Machine-learning estimates, not calculations

Task: estimate the ML-predicted r2SCAN+rVV10 result for Pnnm Pd2B(101)/R-3c Al6Ge5(10-11) (remark: this method failed a lab check: work of separation).
Answer: work of separation 2.49 J/m2

Q: What does ML-predicted r2SCAN+rVV10 give for Pnma ZrGe(010)/P4mm PbTiO3(100) (remark: this method failed a lab check: work of separation)?
A: The work of separation is 1.7 J/m2.

Task: estimate the ML-predicted r2SCAN+rVV10 result for Pm-3m Ni3Ge(111) on P63/mmc Hf(0001).
Answer: work of separation 4.53 J/m2

Q: What does ML-predicted r2SCAN+rVV10 give for Fm-3m Co(111)/P6_3mc InN(0001)A (remark: this method failed a lab check: work of separation)?
A: The work of separation is 2.91 J/m2.

Q: What does ML-predicted r2SCAN+rVV10 give for Fd-3m SrPd2(111)/Fm-3m CaF2(110) (remark: this method failed a lab check: work of separation)?
A: The work of separation is 0.7 J/m2.

Q: What does ML-predicted r2SCAN+rVV10 give for Fd-3m NdPt2(100)/P6/mmm YSi2(10-10)?
A: The work of separation is 3.08 J/m2.

Task: estimate the ML-predicted r2SCAN+rVV10 result for Im-3m Li(110) on Pm-3m TaIr3(111).
Answer: work of separation 2.95 J/m2

Q: What does ML-predicted r2SCAN+rVV10 give for P6322 Ni3N(11-21) on Fm-3m Pt(100)?
A: The work of separation is 3.98 J/m2.

Q: What does ML-predicted r2SCAN+rVV10 give for P6_3/mcm Sc5Si3(0001)/I4/mcm CsN3(100) (remark: this method failed a lab check: work of separation)?
A: The work of separation is 1.22 J/m2.

Task: estimate the ML-predicted r2SCAN+rVV10 result for Fm-3m PtSn2(111) on Fm-3m Ag(100).
Answer: work of separation 1.48 J/m2

Task: estimate the ML-predicted r2SCAN+rVV10 result for P63mc CdS(11-20) on Aea2 Si2CN4(100).
Answer: work of separation 0.74 J/m2

Task: estimate the ML-predicted r2SCAN+rVV10 result for Fm-3m Al(100)/I4/mcm Co2B(211).
Answer: work of separation 4.02 J/m2

Q: What does ML-predicted r2SCAN+rVV10 give for Fm-3m Ni(100)/P6/mmm BaAg5(11-21)?
A: The work of separation is 2.55 J/m2.

Task: estimate the ML-predicted r2SCAN+rVV10 result for P-3m1 Ti2O(01-11) on P-3m1 Cs2PtC2(11-20) (remark: this method failed a lab check: work of separation).
Answer: work of separation 1.12 J/m2

Task: estimate the ML-predicted r2SCAN+rVV10 result for P6_3/mmc Nb2GaC(0001)/P-3m1 PtSe2(0001).
Answer: work of separation 2.39 J/m2

Q: What does ML-predicted r2SCAN+rVV10 give for P6_3/mcm Hf5Ge3(0001)/I4/mmm Pt2Si(101)?
A: The work of separation is 3.64 J/m2.

Q: What does ML-predicted r2SCAN+rVV10 give for P4_132 Mo3Al2C(100)/Fm-3m NdSb(100)?
A: The work of separation is 2.13 J/m2.

Q: What does ML-predicted r2SCAN+rVV10 give for the TiO2(101) (rutile structure)–Zr(0001) interface (remark: this method failed a lab check: a work of adhesion's change between two substrates)?
A: The work of separation is 2.91 J/m2.

Q: What does ML-predicted r2SCAN+rVV10 give for Pnma NdScO3(100)/Pnma SrHfO3(001)?
A: The work of separation is 3.05 J/m2.

Task: estimate the ML-predicted r2SCAN+rVV10 result for P4/mmm MnGa(001)/Fm-3m MgSe(100) (remark: this method failed a lab check: work of separation).
Answer: work of separation 1.38 J/m2

Task: estimate the ML-predicted r2SCAN+rVV10 result for Cmcm VB(010)/Pm-3m SrTiO3(100) (remark: this method failed a lab check: work of separation).
Answer: work of separation 2.67 J/m2

Q: What does ML-predicted r2SCAN+rVV10 give for Pm-3m PdCu3(111)/P6/mmm YCu5(0001)?
A: The work of separation is 3.63 J/m2.

Q: What does ML-predicted r2SCAN+rVV10 give for Pnma Ni2Si(001)/I-4 Ti3Ge(110)?
A: The work of separation is 3.86 J/m2.

Q: What does ML-predicted r2SCAN+rVV10 give for C2/m Ni3Sn4(100)/P6/mmm YbSi2(11-20)?
A: The work of separation is 2.45 J/m2.

Task: estimate the ML-predicted r2SCAN+rVV10 result for P-3m1 Ag2F(01-11)/Pm-3m ScF3(110) (remark: this method failed a lab check: work of separation).
Answer: work of separation 0.54 J/m2

Q: What does ML-predicted r2SCAN+rVV10 give for Fm-3m Co2MnSi(110) on Fd-3m LiZn(100)?
A: The work of separation is 2.36 J/m2.

Task: estimate the ML-predicted r2SCAN+rVV10 result for P63/mmc Nb2GaC(0001) on Pm-3m ThRh3(110).
Answer: work of separation 5.12 J/m2

Q: What does ML-predicted r2SCAN+rVV10 give for Pmmn TaNi3(001) on P63/mmc WB2(0001)?
A: The work of separation is 5.4 J/m2.

Task: estimate the ML-predicted r2SCAN+rVV10 result for the NiGe(111) (MnP type)–Ti(0001) interface (remark: this method has passed no lab check, and failed one on pairs that react).
Answer: work of separation 4.2 J/m2

Task: estimate the ML-predicted r2SCAN+rVV10 result for Pm-3n V3Sb(111) on P63/mmc Ru(0001).
Answer: work of separation 5.17 J/m2

Q: What does ML-predicted r2SCAN+rVV10 give for Cmcm HfSi2(021)/Pnma ZrGe(001)?
A: The work of separation is 2.2 J/m2.

Task: estimate the ML-predicted r2SCAN+rVV10 result for I4/mmm MoSi2(101) on Fd-3m YRh2(110).
Answer: work of separation 4.17 J/m2